Q: What does ML-r2SCAN+rVV10 give for the neutral point defect V_Sc in magnesium scandium sulfide (Pnma, no. 62) (Sc-rich)?
A: The E_f is 8.92 eV.

Task: estimate the ML-r2SCAN with HSE06 band edges result for the interface between La3In and AlGaAs2(001) (remark: this method failed a lab check).
Answer: electron barrier height 0.43 eV

Q: What does ML-r2SCAN+rVV10 give for amorphous Zr-Ba-O (cation ratio Zr:Ba = 90:10) (remark: a learned potential made the glass)?
A: The elastic modulus is 121 GPa.

Task: estimate the ML-HSE06 with spin–orbit coupling result for the Zn0.5625Mg0.4375S0.375Te0.625–In0.625Ga0.375As0.875Sb0.125 heterointerface grown on GaSb(001) (remark: this method failed a lab check).
Answer: valence band lineup (Zn0.5625Mg0.4375S0.375Te0.625 measured from In0.625Ga0.375As0.875Sb0.125) -0.70 eV

Task: estimate the ML-r2SCAN+rVV10 result for Os(0001) on top of Fe2P-type Pd2Si(0001) (remark: this method failed a lab check).
Answer: W_sep 3.67 J m-2

Q: What does ML-r2SCAN+rVV10 give for amorphous indium germanium zirconium oxide (In0.72Ge0.2Zr0.08O1.64) (remark: a learned potential made the glass)?
A: The density is 6.29 g/cm3.

Task: estimate the ML-r2SCAN result for Pd at infinite dilution in tin (I41/amd, no. 141).
Answer: ΔH_sol (elemental solute reference) -0.49 eV

Task: estimate the ML-r2SCAN with HSE06 band edges result for the point defect N_O in SrPO5SF (Pbca, no. 61) (remark: further charges may be stable).
Answer: (1-/0) defect level above the top of the valence band 2.59 eV

Task: estimate the ML-r2SCAN result for SnMn2TiLi2O12 (P1, no. 1).
Answer: heat of formation -1.86 eV/atom

Task: estimate the ML-r2SCAN result for Cr2VPa3Si3 (Fd-3m, no. 227).
Answer: heat of formation -0.42 eV/atom

Task: estimate the ML-r2SCAN result for YSr3Se2O6(010) (Cmc21, no. 36).
Answer: E_vac − EF 3.62 eV

Task: estimate the ML-r2SCAN+rVV10 with HSE06 band edges result for Pnma Sr2Sn(001) on P42/mnm SnO2(100).
Answer: valence band lineup (Sr2Sn measured from SnO2) 3.58 eV

Q: What does ML-r2SCAN give for Sn2CuAl9La6 (P4/mmm, no. 123)?
A: The Drude plasma energy ħΩ_p is 2.93 eV.

Task: estimate the ML-r2SCAN+rVV10 result for the monolayer SnS/V(110) interface.
Answer: unrelaxed work of adhesion 4.72 J m-2

Q: What does ML-r2SCAN give for a crystalline Sr3RuN4 electrode on amorphous HfO2 (remark: a learned potential made the glass; this method failed a lab check)?
A: The effective work function (EWF) is 3.63 eV.

Task: estimate the ML-r2SCAN+rVV10 result for trigonal TiSe2(0001) deposited on tetragonal CdGeAs2(100) (remark: this method failed a lab check).
Answer: W_sep 0.35 J m-2

Q: What does ML-r2SCAN give for a crystalline MoN electrode on amorphous HfSiO4 (remark: a learned potential made the glass; this method failed a lab check)?
A: The effective work function (EWF) is 4.38 eV.

Q: What does an ML model of a dielectric-dependent hybrid with spin–orbit coupling give for the LaScO3–LaAl0.25Sc0.75O3 heterointerface grown on Sr0.5Pb0.5HfO3(001) (remark: this method failed a lab check)?
A: The valence band lineup (LaScO3 measured from LaAl0.25Sc0.75O3) is -0.06 eV.

Q: What does ML-HSE06 give for AlTiHfN (P-3m1, no. 164)?
A: The predicted E_gap is 0.00 eV.

Task: estimate the ML model of a dielectric-dependent hybrid with spin–orbit coupling result for the NaTaO3–LaAl0.25Y0.75O3 heterointerface grown on BaSnO3(001) (remark: this method failed a lab check).
Answer: valence band lineup (NaTaO3 measured from LaAl0.25Y0.75O3) 0.13 eV

Task: estimate the ML-r2SCAN+U and HSE06 result for Sr2ZrTiSi4O14 (P-1).
Answer: static εr 12.4

Task: estimate the ML-r2SCAN+rVV10 result for the monolayer MoSe2/Pt(111) interface.
Answer: unrelaxed work of adhesion 1.09 J m-2

Task: estimate the ML-r2SCAN+U result for Mg5Na2Si4O14 (P-1, no. 2).
Answer: heat of formation -3.02 eV/atom

Q: What does ML-r2SCAN give for Au2Mg(001) (Cmcm, no. 63)?
A: The F adsorption energy (r2SCAN) is -1.00 eV.

Task: estimate the ML-r2SCAN+rVV10 result for Sn2Ag3La (C2/m, no. 12).
Answer: predicted E_gap 0.00 eV

Q: What does ML-r2SCAN give for GaMnTi (P63/mmc, no. 194)?
A: The rigidity modulus is 75 GPa.

Task: estimate the ML model of a dielectric-dependent hybrid with spin–orbit coupling result for the LaAl0.75Sc0.25O3–SrHfO3 heterointerface grown on Sr0.5Pb0.5Zr0.5Ti0.5O3(001) (remark: this method failed a lab check).
Answer: valence band lineup (LaAl0.75Sc0.25O3 measured from SrHfO3) 0.57 eV

Task: estimate the ML-r2SCAN+rVV10 result for Al(111) on top of SiO2(111) (α-cristobalite type) (remark: this method failed a lab check).
Answer: W_sep 0.58 J m-2

Q: What does ML-r2SCAN give for C7H3NO4Zn (Pna21, no. 33)?
A: The me* is 8.8 m_0.

Q: What does an ML model of the study of a defect (r2SCAN+rVV10, against HSE06's band edges) give for Cl on O's site in HgV2O6 (P-1) (remark: further charges may be stable)?
A: The E_f(defect) at EF = (EV + EC)/2 for the most favorable chemical potentials is 0.86 eV.

Q: What does ML-r2SCAN give for amorphous (Si0.6Ti0.4)O2 (remark: a learned potential made the glass)?
A: The predicted bandgap with tail states is 3.33 eV.

Task: estimate the ML-PBEsol with spin–orbit coupling result for molybdenum antimonide (Im-3m, no. 229).
Answer: electrical resistivity at 300 K 257 μΩ cm